Predictions of a model fitted to DFT for real and hypothetical materials (not first-principles results)

With ML-DFT-r2SCAN, we obtain for NiBaSi2 (Cmcm, No. 63) a plasma frequency of 4.00 eV. Calculations on Sc2Pd5Au5 (C2/m) with ML-DFT-r2SCAN yield a plasma frequency of 3.98 eV. Calculations on SrMgPt4Ga2 (C2/c) with ML-DFT-r2SCAN yield a plasma frequency of 4.09 eV. Calculations on IrSc3Am2Se2O2 (P2_1/m, No. 11) with ML-DFT-r2SCAN yield a plasma frequency of 1.12 eV. Calculations on CaZr6Te (Pm-3, No. 200) with ML-DFT-r2SCAN yield a plasma frequency of 3.08 eV. With ML-DFT-r2SCAN, we obtain for Ni3Mg9Ca (C2/m, No. 12) a plasma frequency of 4.38 eV. With ML-DFT-r2SCAN, we obtain for GaInAuHf (Pmmm, No. 47) a plasma frequency of 5.36 eV. With ML-DFT-r2SCAN, we obtain for CaPdAuGa2 (I-4m2) a plasma frequency of 5.93 eV. Calculations on InRh2Mn2 (P4/mbm, No. 127) with ML-DFT-r2SCAN yield a plasma frequency of 3.28 eV. With ML-DFT-r2SCAN, we obtain for SnZnCuNi (F-43m, No. 216) a plasma frequency of 6.95 eV. Calculations on Ag2CaSi2 (I4/mmm, No. 139) with ML-DFT-r2SCAN yield a plasma frequency of 5.51 eV. Calculations on ordered Hf0.5Zr0.5Al2 (F-43m, No. 216) with ML-DFT-r2SCAN yield a plasma frequency of 1.62 eV.